Machine-learned estimates follow: all values approximate what the named method would give, and none is a calculation or measurement. Some random noise has been added.

The binding energy (positive if they attract) (between neutral defects) that ML-predicted HSE06 assigns to a vacancy of Zr next to Mn on Zr's site in HfZrO4 (Pc, an ordered alloy) is 1.8 eV.
ML-predicted HSE06 predicts the binding energy (neutral defects, positive if bound) for the fluorine–platinum complex (F_{Ge}–Pt_{i}) in zinc-blende Si0.5Ge0.5 (#216, an ordered alloy) to be 3.1 eV.
We consider Cd on Sc's site next to Re on Sc's site in cubic Sc2O3 (Ia-3), for which the ML-predicted HSE06 association energy (positive = bound) for neutral defects is 1.7 eV.
With the ML-predicted HSE06 functional, the binding energy (positive if they attract) (between neutral defects) for Ni on Ge's site next to Sr on Si's site in zinc-blende SiGe (F-43m, an ordered alloy) works out to 2.0 eV.
The ML-predicted r2SCAN functional places the relaxed separation work for antimony(0001) deposited over O at 2.4 atoms per nm² on ZrO2-terminated barium zirconate (001) (remark: not checked against measurements) at 0.42 J m-2.
For the silver(111)/nickel germanide (111) boundary decorated with an amount of S equivalent to 0.18 ML (remark: not checked against measurements), the relaxed work of separation (cost per unit area of detaching the film, with the impurity on the more favourable face) expected from ML-predicted r2SCAN is 0.8 J m-2.
The ML-predicted HSE06 number for the total binding energy (fully separated minus clustered, neutral charge states throughout) of a dopant-vacancy complex of composition GaSbV in diamond-cubic Ge (Fd-3m, No. 227) is 2.28 eV.
The ML-predicted r2SCAN+rVV10 interfacial work of separation (both surfaces relaxed, impurity retained by the one that binds it more strongly) for the interface between CuAu(101) and diniobium carbide (01-11) containing Mn at a dose of 9.4e14 cm^-2 (remark: this method has passed no lab check, and failed one on pairs that react) is about 3.5 J m-2.
Applied to a single O interstitial attached to the dopant-decorated vacancy Bi2V in diamond cubic Si (Fd-3m), ML-predicted HSE06 gives the neutral-interstitial binding energy as about 2.1 eV.
For zinc(0001) on corundum-type alumina(0001) with N at a coverage of 2/3 ML between them (remark: not checked against measurements), ML-predicted r2SCAN gives the relaxed interfacial work of separation as 1.2 J m-2.
ML-predicted HSE06 association energy for neutral defects (energy cost of separating the pair) for an oxygen–zirconium defect pair (ON–ZrB) in h-BN (P63/mmc): 2.29 eV.
With the ML-predicted r2SCAN functional, the interface segregation energy (lowest-energy interface site minus semiconductor bulk site) for gadolinium disilicide on silicon(110) with a single Sc interstitial at the interface (remark: an idealized interface) works out to about -2.2 eV.
ML-predicted HSE06 predicts the pair binding energy (neutral pair from neutral constituents, energy released on pairing) for the Te_O-N_i associate in o-HfO2 (Pca21, #29) to be 1.46 eV.
The ML-predicted r2SCAN segregation energy per dopant atom for interstitial W placed at the a-Ga₀.₇La₀.₃O₁.₅-on-silicon(100) interface (remark: an idealized interface; a learned potential made the glass) is 0.1 eV.
In this work, the relaxed separation work for a layer of gold(111) on a substrate of barium sulfate (100) with B impurities at 4.3e14 cm⁻² sandwiched between them (remark: not checked against measurements) at the ML-predicted r2SCAN level is 0.2 J m-2.
Modelling a vacancy of F next to Ga on Ca's site in CaF2 (Fm-3m) with ML-predicted HSE06, one finds that the binding energy Eb (neutral pair from neutral constituents, energy released on pairing) is about -0.36 eV.
